Machine-learning estimates, not calculations

formula & functional & remark & work of separation [J/m²] \\
\hline
cubic InP(110)/rhombohedral NiCl$_{2}$(0001) interface & estimated r²SCAN+rVV10 & - & 0.22 \\
hexagonal YGa$_{2}$(0001)/cubic ScS(100) interface & estimated r²SCAN+rVV10 & - & 1.43 \\
hexagonal TiB$_{2}$(10$\bar{1}$1)/tetragonal CdSnAs$_{2}$(101) interface & estimated r²SCAN+rVV10 & this method failed a lab check: work of separation & 1.26 \\
rhombohedral Y$_{2}$C(10$\bar{1}$4)/orthorhombic HfSi(110) interface & estimated r²SCAN+rVV10 & - & 2.08 \\
Pm-3m TmAu(111) on R-3 ZnSnF6(01-12) & estimated r²SCAN+rVV10 & this method failed a lab check: work of separation & 3.85 \\
Pm-3m ScPd3(110) on Pna21 BiInO3(100) & estimated r²SCAN+rVV10 & this method failed a lab check: work of separation & 2.28 \\
P4/nmm AgLaOS(102) on F-43m GaSb(100) & estimated r²SCAN+rVV10 & - & 0.8 \\
hexagonal Ti(0001)/orthorhombic YF$_{3}$(101) interface & estimated r²SCAN+rVV10 & this method failed a lab check: work of separation & 1.05 \\
hexagonal MgB$_{2}$(10$\bar{1}$0)/rock-salt NiO(100) interface & estimated r²SCAN+rVV10 & this method failed a lab check: work of separation & 2.59 \\
α-Ti$_{3}$AlC$_{2}$(0001)/rhombohedral InSe(0001) interface & estimated r²SCAN+rVV10 & this method failed a lab check: work of separation & 2.34 \\
CsCl-type ThTe(110)/cubic YB$_{12}$(111) interface & estimated r²SCAN+rVV10 & - & 3.51 \\
cubic HfO$_{2}$(110)/monoclinic BaBiO$_{3}$(111) interface & estimated r²SCAN+rVV10 & - & 2.1 \\
Im-3m Nb(110) on Pm-3m Ca3PN(100) & estimated r²SCAN+rVV10 & this method failed a lab check: work of separation & 1.79 \\
CsCl-type TmTl(110)/cubic Ba$_{3}$SnO(100) interface & estimated r²SCAN+rVV10 & - & 1.38 \\
cubic SrZrO$_{3}$(100)/rock-salt LuN(100) interface & estimated r²SCAN+rVV10 & - & 1.45 \\
Pm-3m AuZn(100) on Cmcm BaPdS2(110) & estimated r²SCAN+rVV10 & this method failed a lab check: work of separation & 1 \\
tetragonal W$_{2}$B(001)/tetragonal LaCuOS(001) interface & estimated r²SCAN+rVV10 & this method failed a lab check: work of separation & 3.08 \\
fcc Al(100)/tetragonal CdZnTe$_{2}$(001) [zincblende (100)] interface & estimated r²SCAN+rVV10 & this method failed a lab check: work of separation & 0.63 \\
trigonal Co$_{2}$AlSi$_{2}$(11$\bar{2}$0)/cubic V$_{3}$Ge(110) interface & estimated r²SCAN+rVV10 & - & 4.47 \\
hexagonal Ru(10$\bar{1}$0)/fergusonite GdNbO$_{4}$(110) interface & estimated r²SCAN+rVV10 & this method failed a lab check: work of separation & 1.35 \\
A15 Nb$_{3}$Te(111)/trigonal Er$_{2}$O$_{2}$Se(0001) interface & estimated r²SCAN+rVV10 & this method failed a lab check: work of separation & 2.03 \\
orthorhombic BaPdS$_{2}$(010)/ε-GaSe(0001) interface & estimated r²SCAN+rVV10 & - & 0.35 \\
monoclinic Co$_{2}$Al$_{9}$(101)/hexagonal Mg(10$\bar{1}$0) interface & estimated r²SCAN+rVV10 & - & 2.1 \\
cubic MgAg(100)/tetragonal Zr$_{3}$GeO$_{8}$(001) interface & estimated r²SCAN+rVV10 & this method failed a lab check: work of separation & 1.49 \\
cubic Laves phase PrPt$_{2}$(111)/InSe(0001) [P6$_{3}$/mmc] interface & estimated r²SCAN+rVV10 & this method failed a lab check: work of separation & 1.25 \\
hexagonal MoN(10$\bar{1}$0)/monoclinic CoGe(001) interface & estimated r²SCAN+rVV10 & - & 2.98 \\
hexagonal V$_{2}$AlC(0001)/hexagonal NbSi$_{2}$(10$\bar{1}$1) interface & estimated r²SCAN+rVV10 & - & 4.55 \\
tetragonal Ta$_{2}$Ni(110)/orthorhombic P(010) interface & estimated r²SCAN+rVV10 & this method failed a lab check: work of separation & 3.71 \\
Ibam SiSe2(100) on Fd-3m Mg2GeO4(111) & estimated r²SCAN+rVV10 & - & 0.5 \\
hexagonal Pd$_{2}$Ge(10$\bar{1}$0)/hexagonal Nb$_{3}$Se$_{4}$(10$\bar{1}$0) interface & estimated r²SCAN+rVV10 & - & 1.74 \\
trigonal Ni$_{2}$In$_{3}$(10$\bar{1}$0)/hexagonal Ru(10$\bar{1}$1) interface & estimated r²SCAN+rVV10 & - & 3.57 \\
cubic LaPt$_{2}$(111)/trigonal Sc$_{2}$C(0001) interface & estimated r²SCAN+rVV10 & - & 2.62 \\